Crystal  Space group  Method  Remark  Result
Zn2GeS4  I-4  ML-r2SCAN  -  ε_inf 5.70
CuVTl2Mg2BaS7  P-1  ML-r2SCAN+rVV10  -  electron effective mass m* 5.8 m₀
a-Ge–Te–Se (32 at.% Ge, 13 at.% Te and 55 at.% Se)  -  ML-r2SCAN+rVV10  a learned potential made the glass  gravimetric density 4.45 g/cc
PtCoO2 on InGaAs2(001)  -  ML-r2SCAN  -  γ_int -1.63 J m-2